# ML estimates for real and hypothetical materials (not simulated directly)

Within ML-r2SCAN+rVV10 on a learned potential's paths, bismuth diffusing interstitially in rhombohedral BiAsSe2 in R-3m, no. 166 (ion charge: 2, path: the easiest) is found to have an Em of 0.67 eV.
the Ti(Ta) alloy at 600 K was studied in ML-r2SCAN meta-GGA, where its free energy of grain boundary segregation equals -0.21 eV.
Within ML-r2SCAN meta-GGA, trigonal PbTl4Pd3Na in P3m1, no. 156 is found to have a K0 of 51.3 GPa.
Within ML-r2SCAN meta-GGA, Ga3Os on amorphous SiO2 (remark: a learned potential made the glass; this method failed a lab check) is found to have a gate electrode EWF of 4.12 eV.
The (312) face of tetragonal HfBi8Lu7O32 in I4, no. 79 was studied in ML-r2SCAN meta-GGA, where its E_surf equals 1.14 J/m².
Within ML-GGA-PBEsol, orthorhombic Ru2Lu7S2 in Imm2, no. 44 is found to have a bulk resistivity at room temperature of 145 μΩ cm.
Within ML-r2SCAN+rVV10, monoclinic K2Ba3Te4 in C2/m, no. 12 (remark: without LO-TO splitting) is found to have a highest optical phonon frequency at Γ of 131 cm-1.
hexagonal PuSc2Tl3S6 in P-6c2, no. 188 was studied in ML-HSE06 hybrid DFT, where its predicted bandgap energy equals 1.93 eV.
Within ML-r2SCAN+rVV10, rhombohedral MoBi3I2O4 in R-3, no. 148 is found to have a formation energy from the elements of -1.11 eV atom⁻¹.
NbN on ZnTe(110) was studied in ML-r2SCAN meta-GGA, where its interfacial energy equals 0.59 J/m².
orthorhombic TiSr3O5 in Pnnm, no. 58 was studied in ML-r2SCAN meta-GGA, where its formation energy from the elements equals -3.22 eV atom⁻¹.
Rh3Se8 on a H-terminated diamond(100) substrate was studied in ML-r2SCAN with HSE06 band edges (remark: this method failed a lab check), where its barrier height ΦBn equals 4.91 eV.
monoclinic Pb5Sn3ZrHf4O21 in Cc, no. 9 was studied in ML-r2SCAN meta-GGA, where its formation energy from the elements equals -2.53 eV atom⁻¹.
Within ML-r2SCAN meta-GGA, Pd2B on a β-Ga2O3(001) substrate is found to have an interfacial energy of 1.13 J/m².
Within an ML model of the study of adsorption in HSE06 (starting from r2SCAN's structures), the (20-21) face of trigonal CoMgCaF6 in P-31c, no. 163 is found to have a CO adsorption energy (HSE06) of -0.42 eV.
the Y(0001)/PbF2(111) (fluorite structure) interface was studied in ML-r2SCAN+rVV10 (remark: this method failed a lab check), where its ideal work of separation equals 2.67 J/m².
Within ML-GGA-PBEsol, rhombohedral NaGeNbO5 in R3, no. 146 is found to have a K0 of 81 GPa.
Within ML-HSE06+SOC, the ZnS0.375Se0.25Te0.375/In0.4375Al0.5625As0.375P0.625 heterojunction on GaAs(001) (remark: this method failed a lab check) is found to have a conduction-band offset (In0.4375Al0.5625As0.375P0.625 minus ZnS0.375Se0.25Te0.375) of -0.02 eV.
Within ML-r2SCAN+U, the (010) surface of Sc5In2Ga3F30 in Cmm2 (from the bulk band edges) is found to have an ionization energy of 10.79 eV.
Br on O's site in DyGa2O4Br in P4/mmm was studied in ML-HSE06 hybrid DFT (remark: further charges may be stable; 4f levels left out), where its charge-state transition level (+1/0) referenced to the VBM equals 3.76 eV.
Within ML-r2SCAN meta-GGA, tetragonal Be2SO in I-42d, no. 122 is found to have an isotopically pure average lattice thermal conductivity at 300 K (r2SCAN, BTE) of 81 W/(m·K).
Within ML-r2SCAN meta-GGA, Zr5Al2C3 in R-3m is found to have a bulk resistivity at room temperature of 27.8 μΩ cm.
Within ML-r2SCAN+rVV10, the Al3Sc(111)/C(0001) (graphite structure) interface (remark: this method failed a lab check) is found to have an ideal work of separation of 0.37 J/m².
The (031) face of monoclinic Fe6BP in C2, no. 5 was studied in ML-r2SCAN meta-GGA, where its ΔE_CO* (r2SCAN) equals -1.89 eV.